Machine-learning estimates, not calculations

compound, case, functional, binding energy (positive if they attract) (Mg_Hf(-2) + Co_i(+3) → Mg_Hf–Co_i(+1)) [eV]
m-hafnium(IV) oxide, cobalt in an interstitial position neighboring a magnesium substitutional on hafnium (Co_{i}–Mg_{Hf}), ML-DFT-HSE06, 2.59